Machine-learning estimates, not calculations

MgPdF6 (01-12)/magnesium antimonate (101) by ML-estimated r²SCAN+rVV10 -> interface separation energy 0.75 J/m²